ML-r2SCAN gives a-Al2O3 covered by Ta3Sb, with 7 O/nm² at the interface (remark: a learned potential made the glass; this method failed a lab check) an eWF of 4.6 eV.

ML-r2SCAN predicts that the (112) face of AgPt9Hf2 (P4/mmm) has a work function Φ of 5.0 eV.